Crystal, Symmetry, Method, Plasma frequency [eV]
Ba2Ge5Pd4, No. 69, ML-DFT-r2SCAN, 3.61
AuIn2Mg6, No. 189, ML-DFT-r2SCAN, 5.60
GaIn6Pd6Re3Sr2, No. 160, ML-DFT-r2SCAN, 2.89
Al6Fe6Hf, No. 71, ML-DFT-r2SCAN, 3.13
B6Ca3Co8, No. 69, ML-DFT-r2SCAN, 2.53
AgGa2Sn2Sr, No. 194, ML-DFT-r2SCAN, 4.60
Cu2Mg2F7, Fd-3m, ML-DFT-r2SCAN, 0.55
B4Co6HfLa, No. 191, ML-DFT-r2SCAN, 3.26
AuInNiRh, No. 47, ML-DFT-r2SCAN, 4.25
Co6Dy2Hf2InSm4, No. 47, ML-DFT-r2SCAN, 2.30
Ca2Pd3Sb, No. 166, ML-DFT-r2SCAN, 4.64
BaAg5Mg2, Immm, ML-DFT-r2SCAN, 5.09
InS8Sb2Sn6Te2, No. 166, ML-r2SCAN+rVV10, 1.97
AlPtV6, No. 38, ML-DFT-r2SCAN, 2.73
CaPd7Au4, P-1, ML-DFT-r2SCAN, 3.81
Zn13Fe4Mo2Ir, P4/mmm, ML-DFT-r2SCAN, 3.00